Machine-learning estimates for materials that may not exist.

formula, symmetry, functional, calculated density [g/cm^3]
Zn2RuSc, Cmcm, ML-r²SCAN, 7.27